Machine-learning estimates, not calculations

At the ML-estimated r2SCAN+rVV10 level, FeAl6 (001) [Cmcm] on an Ag (111) [Fm-3m] substrate shows a W_sep of 2.17 J/m^2. According to ML-estimated r2SCAN+rVV10, ScRh3 (100) [Pm-3m] on a Sm2O2Te (102) [I4/mmm] substrate (remark: this method failed a lab check: work of separation) has a W_sep of 1.96 J/m^2. According to ML-estimated r2SCAN+rVV10, WO3 (001) [P4/nmm] on a NaF (100) [Fm-3m] substrate has a W_sep of 0.17 J/m^2. At the ML-estimated r2SCAN+rVV10 level, the antifluorite-structured Na2O (111)/TiAl (101) interface (remark: this method failed a lab check: a work of adhesion's change between two substrates) shows a W_sep of 0.5 J/m^2. At the ML-estimated r2SCAN+rVV10 level, Pd (111) [Fm-3m] on a Mo (110) [Im-3m] substrate shows a W_sep of 5.11 J/m^2. According to ML-estimated r2SCAN+rVV10, HgI2 (001) [P4_2/nmc] on a Sc2Si2O7 (010) [C2/m] substrate has a W_sep of 0.36 J/m^2. At the ML-estimated r2SCAN+rVV10 level, Fm-3m Cu(110) on Fddd TiGe2(010) shows a W_sep of 2.39 J/m^2. At the ML-estimated r2SCAN+rVV10 level, Ti3InN (100) [Pm-3m] on a ZrGe2 (010) [Cmcm] substrate shows a W_sep of 3.3 J/m^2.